The (B_O + O_B) defect complex in rhombohedral Rb₃B₆O₁₀Br [R3m] (charge: 0) was studied in ML-DFT-r2SCAN, where its antisite pair formation energy (nearby sites) equals 8.26 eV.
Within ML-DFT-r2SCAN, SiBOxNy glass (Si:B = 87:13, O:N = 74:26) (remark: a learned potential made the glass) is found to have a dielectric constant κ (static) of 4.66.
LiAgO [P42/mmc] was studied in ML-DFT-r2SCAN, where its bulk modulus equals 73 GPa.
CuPd(110) on HfSiO4(101) (zircon structure) was studied in ML-r2SCAN+rVV10 (remark: this method failed a lab check), where its work of separation equals 1.35 J/m².